The numbers that follow are not calculations or measurements: all are machine-learned estimates of what the specified method would give. Some random noise has been added.

Modelling the Bi(0001)/W-terminated W₂B(001) (CuAl2 type) junction incorporating 4.9 atoms of Mg per square nanometre (remark: this method has passed no lab check, and failed one on pairs that react) with estimated r²SCAN+rVV10, one finds that the relaxed work of separation (impurity left on the energetically preferred surface) is 2.39 J/m2.
Our estimated DFT (r2SCAN) estimate of the separation energy per unit area (after relaxation, impurity kept on the side that minimizes the energy) for the interface between Pd(111) and MoO₂(100) (tugarinovite type) containing a sheet density of 1.2e15 F atoms per cm² (remark: not checked against measurements) is about 0.2 J/m2.
At the estimated r²SCAN+rVV10 level, the work of separation (relaxed separated slabs minus the joined interface, per unit area, with the impurity on its preferred side) for Al-terminated Ti₂AlC(0001) (211 MAX type) coated with Ag(001), with P at a coverage of 2/3 ML at the boundary (remark: this method has passed no lab check, and failed one on pairs that react) is about 1.46 J/m2.
Estimated DFT (r2SCAN) | a layer of Os(0001) on a substrate of Pd₂Si(112̄1) (Fe2P type) with an amount of Cl equivalent to 0.25 ML sandwiched between them (remark: not checked against measurements) | relaxed film-substrate work of separation | 1.2 J/m2
Based on estimated DFT (r2SCAN), the work of separation (relaxed, with the impurity staying on whichever surface gives the lower energy) for Mg(0001) deposited over C at 13.2 atoms per nm² on ZrC(001) (rock salt type) (remark: not checked against measurements) is estimated at about 1.2 J/m2.
Estimated r²SCAN+rVV10 relaxed separation work (lower of the values for leaving the impurity on the film or on the substrate) for the Co(0001)/YOF(0001) (rhombohedral oxyfluoride type) interface after the addition of F at an areal density of 6.7 nm^-2 (remark: this method failed a lab check: a work of adhesion's change between two substrates): 0.7 J/m2.
The estimated r²SCAN+rVV10 data give the relaxed adhesion energy (work per area to split the interface, minimized over which surface keeps the impurity) for Au(001) on W₂C(101) (ζ-Fe2N type) with Cl at 1.10 monolayer coverage where the two meet (remark: this method has passed no lab check, and failed one on pairs that react) as about 1.1 J/m2.
Our estimated DFT (r2SCAN) estimate of the relaxed adhesion energy (work per area to split the interface, minimized over which surface keeps the impurity) for an interface holding an amount of C equivalent to 1/4 ML between Au(111) and Mo-terminated Mo₂B(001) (CuAl2 type) (remark: not checked against measurements) is 2.1 J/m2.
For Fe(110) on O-terminated PdCoO₂(0001) (delafossite type) with O at a dose of 4.4e14 cm^-2 where the two meet (remark: this method has passed no lab check, and failed one on pairs that react), estimated r²SCAN+rVV10 gives the film-substrate work of separation (including relaxation, with the impurity remaining on the surface where it is more stable) as 2.4 J/m2.
For YOF(0001) (rhombohedral oxyfluoride type) covered first with H at an areal density of 9.4 nm^-2 and then with Co(0001) (remark: this method failed a lab check: a work of adhesion's change between two substrates), estimated r²SCAN+rVV10 gives the impurity-modified work of separation as 0.4 J/m2.
Applied to TiSi(210) (FeB type) coated with Sb(0001), with B impurities at 8.2e14 cm⁻² at the boundary (remark: this method has passed no lab check, and failed one on pairs that react), estimated r²SCAN+rVV10 gives the interfacial work of separation (both surfaces relaxed, impurity retained by the one that binds it more strongly) as about 1.03 J/m2.
For an interface holding 2.00 ML of F between Sb(0001) and Nb-terminated NbB₂(0001) (aluminium diboride type) (remark: this method has passed no lab check, and failed one on pairs that react), the estimated r²SCAN+rVV10 relaxed work of adhesion is 0.6 J/m2.
In the case of In(101) on TiSi-terminated Ti₅Si₃(101̄1) (Mn5Si3 type) with B at an areal density of 8.2 nm^-2 trapped beneath the film (remark: this method has passed no lab check, and failed one on pairs that react), the relaxed separation energy per unit area from estimated r²SCAN+rVV10 is 1.48 J/m2.
Applied to the Ag(001)/TiN(001) (rock salt type) interface with Cl at 0.50 monolayer coverage (remark: this method has passed no lab check, and failed one on pairs that react), estimated r²SCAN+rVV10 gives the relaxed separation work as 1.1 J/m2.
The estimated DFT (r2SCAN) number for the film-substrate work of separation (including relaxation, with the impurity remaining on the surface where it is more stable) of Pt(001) in contact with GaPO₄(011̄2) (berlinite type) across an interface containing S at 5.2 atoms per nm² (remark: not checked against measurements) is 0.32 J/m2.
Estimated DFT (r2SCAN) predicts the work of separation after relaxation for Co(0001) on Al-terminated V₂AlC(0001) (211 MAX type) with 6.0 atoms of N per square nanometre between them (remark: not checked against measurements) to be about 3.2 J/m2.
